Learned estimates of DFT results for known or invented materials:

We ran ML-r2SCAN + spin-orbit coupling on triclinic SbAs₇O₂₀ in P1, no. 1 and found that its valence-band spin splitting is 0.01 meV. When monoclinic Bi₂CuPdO₆ in P2₁/c, no. 14 is calculated with ML-r2SCAN + spin-orbit coupling, the valence-band spin splitting is 0.00 meV. We ran ML-r2SCAN + spin-orbit coupling on Be(NH3)2I2 in C2/m and found that its valence-band spin splitting is 0.00 meV. When Tl2HgCl8 in C2/m is calculated with ML-r2SCAN + spin-orbit coupling, the valence-band spin splitting is 0.00 meV. We ran ML-r2SCAN + spin-orbit coupling on orthorhombic Ca(SeCN)Cl in Pnma, no. 62 and found that its valence-band spin splitting is 0.00 meV. When rhombohedral NaLiB₂O₄ in R-3m, no. 166 is calculated with ML-r2SCAN + spin-orbit coupling, the valence-band spin splitting is 0.00 meV. We ran ML-r2SCAN + spin-orbit coupling on orthorhombic K₃As₇O₉S₃ in Pnnm, no. 58 and found that its valence-band spin splitting is 0.00 meV. When hexagonal CsBeVS₃ in P6₃/mmc, no. 194 is calculated with ML-r2SCAN + spin-orbit coupling, the valence-band spin splitting is 0.00 meV. When hexagonal KCsCdH₄ in P6₃, no. 173 is calculated with ML-r2SCAN + spin-orbit coupling, the valence-band spin splitting is 0.68 meV. When monoclinic GaZr₃N₅ in Cc, no. 9 is calculated with ML-r2SCAN + spin-orbit coupling, the valence-band spin splitting is 0.17 meV. When monoclinic Si₅H₉NOS in P2₁/c, no. 14 is calculated with ML-r2SCAN + spin-orbit coupling, the valence-band spin splitting is 0.00 meV. When Sr2AgBiS4 in Fmm2 is calculated with ML-r2SCAN + spin-orbit coupling, the valence-band spin splitting is 28.63 meV.